Estimates, from a fitted model

# ML-estimated heat conductivity [W/(m K)]; ML-estimated linear thermal expansion coefficient [10⁻⁶ K⁻¹]
Ir3 Sb4 Zr3 = 4.43, 8.2
rhombohedral Ce1 O2 Tl1 (R-3m) = 1.80, 12.7
K2 Mn3 S4 = 2.19, 19.6
LiY0.9Lu0.1F4 = 4.90, 12.3
Cd4 Cl15 Cs7 = 0.70, 28.1
Cu1 Sb1 Zr1 = 14.4, 12.1
P21/c AgSb2 = 15.8, 16.5
C1 Ge1 = 536, 3.4